compound & space group & system & method & remark & result \\
\hline
monoclinic CsRbVS$_3$ & No. 12 & vacant rubidium site (Va$_\text{Rb}$), in the growth that favours it most & ML-r²SCAN with HSE06 band edges & further charges may be stable & defect formation energy E^f for a mid-gap Fermi level 0.48 eV \\
RuSbTe & P21/c & Se on Te's site, in the growth that favours it most & ML-r²SCAN with HSE06 band edges & further charges may be stable & defect formation energy E^f for a mid-gap Fermi level 0.17 eV \\
tetragonal Zn$_5$SeTe$_4$ & No. 119 & native selenium interstitial (Se$_\text{i}$), in the growth that favours it most & ML-r²SCAN with HSE06 band edges & further charges may be stable & defect formation energy E^f for a mid-gap Fermi level 2.21 eV \\
rhombohedral Y$_3$BiO$_6$ & No. 148 & vacant yttrium site (Va$_\text{Y}$), in the growth that favours it most & ML-r²SCAN with HSE06 band edges & further charges may be stable & defect formation energy E^f for a mid-gap Fermi level -0.83 eV \\
Mg2GeO4 & Pnma & Ag on Mg's site & an ML model of the study of a defect (r²SCAN, against HSE06's band edges) & further charges may be stable & defect formation energy at mid-gap under the most favorable growth conditions 1.67 eV \\
monoclinic Ba$_2$Si$_2$AsP$_3$ & No. 5 & vacant barium site (Va$_\text{Ba}$), in the growth that favours it most & ML-r²SCAN with HSE06 band edges & further charges may be stable & defect formation energy E^f for a mid-gap Fermi level 1.54 eV \\
cubic CdZn$_7$Se$_8$ & No. 216 & promethium-on-zinc substitution (Pm$_\text{Zn}$), in the growth that favours it most & ML-r²SCAN with HSE06 band edges & further charges may be stable & defect formation energy E^f for a mid-gap Fermi level 1.01 eV \\
monoclinic MgAs$_2$ & No. 14 & vacant arsenic site (Va$_\text{As}$), in the growth that favours it most & ML-r²SCAN with HSE06 band edges & further charges may be stable & defect formation energy E^f for a mid-gap Fermi level 2.02 eV \\